Task: estimate the ML-r²SCAN result for tetragonal Cu1 Ga6 Mn1 P8 in P4/m.
Answer: interband contribution to ε_2 at 0.5 eV 17

Q: What does ML-r²SCAN give for hexagonal Ga6 Y1 Zr2 in P6/mmm?
A: The interband contribution to ε_2 at 0.5 eV is 21.

Q: What does ML-r²SCAN give for Y3MgFe2BAu2 in Amm2?
A: The interband contribution to ε_2 at 0.5 eV is 65.

Task: estimate the ML-r²SCAN result for orthorhombic Ag4 Al2 La1 in Cmmm.
Answer: interband contribution to ε_2 at 0.5 eV 68

Task: estimate the ML-r²SCAN result for rhombohedral As4 Rh10 Sb1 in R-3m.
Answer: interband contribution to ε_2 at 0.5 eV 30

Q: What does ML-r²SCAN give for Hf4Bi2GaP in P-3m1?
A: The interband contribution to ε_2 at 0.5 eV is 47.

Task: estimate the ML-r²SCAN result for orthorhombic Au1 Co12 Ti10 Zn4 in Pmn21.
Answer: interband contribution to ε_2 at 0.5 eV 49

Q: What does ML-r²SCAN give for monoclinic La8 Rh1 Zn2 in C2/m?
A: The interband contribution to ε_2 at 0.5 eV is 94.

Task: estimate the ML-r²SCAN result for Zr3ScGa2Co3 in P-62m.
Answer: interband contribution to ε_2 at 0.5 eV 50

Task: estimate the ML-r²SCAN result for Mo2Rh3Zn in P4/mmm.
Answer: interband contribution to ε_2 at 0.5 eV 43

Task: estimate the ML-r2SCAN+rVV10 result for monoclinic Bi2 Sc1 Te3 Y6 in C2/m.
Answer: interband contribution to ε_2 at 0.5 eV 35

Task: estimate the ML-r2SCAN+rVV10 result for monoclinic Au1 La6 S5 in C2/m.
Answer: interband contribution to ε_2 at 0.5 eV 56

Task: estimate the ML-r²SCAN result for Ti3MoCo4 in P4/mmm.
Answer: interband contribution to ε_2 at 0.5 eV 43

Task: estimate the ML-r²SCAN result for tetragonal Al6 Ga1 Mn1 in P4/mmm.
Answer: interband contribution to ε_2 at 0.5 eV 123

Task: estimate the ML-r²SCAN result for hexagonal Ag1 Ba3 Ni2 Si3 Zn6 Zr3 in P-62m.
Answer: interband contribution to ε_2 at 0.5 eV 47

Task: estimate the ML-r²SCAN result for orthorhombic Mg1 Pt1 Zn1 in Cmcm.
Answer: interband contribution to ε_2 at 0.5 eV 56